Approximate values: calculated results with some random noise added.

The metastable (-3/-4) defect level above the top of the valence band that approximate DFT-HSE06 assigns to the (V<sub>O</sub> + C<sub>O</sub>) complex in polar orthorhombic hafnia (Pca2<sub>1</sub>, no. 29) is about 5.31 eV.
The approximate DFT-HSE06 data give the metastable (0/-1) defect level above the top of the valence band for the (Hf<sub>La</sub> + Al<sub>La</sub>) complex in hexagonal lanthana (P-3m1, no. 164) as about 4.36 eV.
The table lists the approximate DFT-r2SCAN metastable (0/-1) defect level above the top of the valence band for the (O<sub>i</sub> + C<sub>Si</sub>) complex in alpha-quartz silicon dioxide as about 4.0 eV.
In the case of interstitial H next to interstitial N in monoclinic HfO2 (P21/c) (remark: H_i–N_i can rearrange into a lower defect), the metastable (+2/+1) defect level above the top of the valence band from approximate DFT-HSE06 is about 2.37 eV.
We report the approximate DFT-r2SCAN metastable (+1/0) defect level above the top of the valence band for N on O's site next to Si on Hf's site in HfZrO4 (Pc, an ordered alloy) as 1.30 eV.
Turning to In on Hf's site next to La on Hf's site in monoclinic HfO2 (P21/c), the approximate PBE0 metastable (-1/-2) defect level above the top of the valence band amounts to 1.6 eV.
Modelling the (V<sub>Ga</sub> + N<sub>O</sub>) complex in β-gallium(III) oxide (remark: N_O–v_Ga can rearrange into a lower defect) with approximate DFT-HSE06, one finds that the metastable (-2/-3) defect level above the top of the valence band is about 3.2 eV.
Estimated metastable (0/-1) defect level above the top of the valence band for the point defect K<sub>i</sub> in α-quartz silicon dioxide (P3<sub>2</sub>21, no. 154) (remark: the host may rearrange around K_i(-1)) (approximate DFT-r2SCAN): 4.75 eV.
For a system consisting of Mg on Hf's site next to N on O's site in HfZrO4 (Pc, an ordered alloy), the approximate DFT-HSE06 metastable (-1/-2) defect level above the top of the valence band is 1.69 eV.
For a system consisting of the (H<sub>i</sub> + B<sub>Be</sub>) complex in bromellite (beryllia), the approximate DFT-r2SCAN metastable (-2/-3) defect level above the top of the valence band is 7.81 eV.
Note that the approximate DFT-r2SCAN metastable (0/-1) defect level above the top of the valence band for the (F<sub>O</sub> + F<sub>O</sub>) complex in ordered Hf<sub>0.5</sub>Zr<sub>0.5</sub>O<sub>2</sub> (Pc, no. 7, an ordered alloy) is 4.37 eV.
Going by approximate DFT-r2SCAN, the metastable (0/-1) defect level above the top of the valence band for Ti on Hf's site next to a vacancy of Hf in HfSiO4 (I41/amd) should be about 1.0 eV.
Density functional theory with approximate DFT-r2SCAN puts the metastable (+1/0) defect level above the top of the valence band for the (Mg<sub>Ga</sub> + As<sub>N</sub>) complex in GaN (gallium(III) nitride) (remark: As_N–Mg_Ga can rearrange into a lower defect) at 0.29 eV.
Estimated metastable (+4/+3) defect level above the top of the valence band for the (P<sub>N</sub> + C<sub>Ga</sub>) complex in GaN (gallium(III) nitride) (remark: C_Ga–P_N can rearrange into a lower defect) (approximate DFT-r2SCAN): about -0.41 eV.
Here the metastable (+1/0) defect level above the top of the valence band for Nb on Zr's site next to interstitial O in monoclinic ZrO2 (P21/c) (remark: Nb_Zr–O_i(+1) is lower with its parts further apart) is given by approximate DFT-r2SCAN as 1.55 eV.
For a vacancy of O next to interstitial H in wurtzite BeO (P63mc), the approximate DFT-r2SCAN metastable (-1/-2) defect level above the top of the valence band is 7.61 eV.
The predicted metastable (0/-1) defect level above the top of the valence band for the (Sr<sub>Hf</sub> + F<sub>O</sub>) complex in HfO<sub>2</sub> (hafnia) (Pca2<sub>1</sub>, no. 29), using approximate DFT-r2SCAN, is about -0.08 eV.
